amorphous Si88Mg12 oxide; an ML model of a learned potential; volumetric mass density 2.2 g/cm^3
silicon scandium yttrium oxynitride glass (Si0.5Sc0.35Y0.15O1.273N0.318); an ML model of a learned potential; volumetric mass density 3.4 g/cm^3
Si0.68Al0.19Ta0.13Ox glass; an ML model of a learned potential; volumetric mass density 2.9 g/cm^3
silicon titanium tantalum oxynitride glass (Si0.87Ti0.08Ta0.05O1.21N0.544); an ML model of a learned potential; volumetric mass density 2.9 g/cm^3
Si0.85Al0.08Y0.07Ox glass; an ML model of a learned potential; volumetric mass density 2.4 g/cm^3
amorphous Ga71Al22Sr7 oxide; an ML model of a learned potential; volumetric mass density 4.0 g/cm^3
S0.63Sb0.32Si0.05 glass; an ML model of a learned potential; volumetric mass density 3.6 g/cm^3
amorphous As60Al23Mg17 oxynitride with 22% N; an ML model of a learned potential; volumetric mass density 3.7 g/cm^3
As0.31Te0.25Ge0.22S0.22 glass; an ML model of a learned potential; volumetric mass density 4.4 g/cm^3
strontium silicon oxynitride glass (Sr0.67Si0.33O1.017N0.208); an ML model of a learned potential; volumetric mass density 4.0 g/cm^3
Si0.68Ta0.27Mg0.05Ox glass; an ML model of a learned potential; volumetric mass density 3.6 g/cm^3
amorphous Te92Mg8 oxynitride with 33% N; an ML model of a learned potential; volumetric mass density 4.7 g/cm^3
Si0.46Mg0.27Sc0.27Ox glass; an ML model of a learned potential; volumetric mass density 2.9 g/cm^3
Si0.53Al0.36Y0.11Ox glass; an ML model of a learned potential; volumetric mass density 2.7 g/cm^3
Si0.62Al0.34Y0.04Ox glass; an ML model of a learned potential; volumetric mass density 2.5 g/cm^3
silicon lanthanum oxynitride glass (Si0.73La0.27O1.624N0.161); an ML model of a learned potential; volumetric mass density 3.5 g/cm^3
amorphous Si16S9As8Te67; an ML model of a learned potential; volumetric mass density 4.7 g/cm^3
amorphous Al5Sb8Se87; an ML model of a learned potential; volumetric mass density 4.3 g/cm^3
amorphous Si63Al24Ti13 oxide; an ML model of a learned potential; volumetric mass density 2.4 g/cm^3
La0.55Ga0.3Ta0.08Zr0.07Ox glass; an ML model of a learned potential; volumetric mass density 5.8 g/cm^3
Si0.63Sc0.37Ox glass; an ML model of a learned potential; volumetric mass density 2.7 g/cm^3
amorphous Si81Al10Ta9 oxide; an ML model of a learned potential; volumetric mass density 2.7 g/cm^3
amorphous Al89Ni4Ti4La3 oxide; an ML model of a learned potential; volumetric mass density 3.2 g/cm^3
amorphous Mg67Si30Sc3 oxide; an ML model of a learned potential; volumetric mass density 2.8 g/cm^3